Neural-network predictions for materials that may not exist

Substitutional nitrogen on the sulfur site in Li5Ba6Cu5MgGe4Si2S24 in P1, #1 was studied in an ML model of the study of a defect (r2SCAN, against HSE06's band edges) (remark: further charges may be stable), where its defect formation energy at mid-gap under the most favorable growth conditions equals 2.21 eV. Ra3CaGe2O8 in P-3m1 was studied in ML-r²SCAN, where its hole effective mass m_p* equals 5.1 m₀. AgBi5S8 in P4/mmm was studied in ML-r2SCAN+rVV10, where its bulk modulus B_0 equals 57 GPa. Within an ML model of the study of a defect (r2SCAN, against HSE06's band edges, with one trapped carrier's self-interaction removed), substitutional nitrogen on the tantalum site in lithiotantite (LiTa3O8) (remark: further charges may be stable) is found to have a defect formation energy at mid-gap under the most favorable growth conditions of 5.52 eV.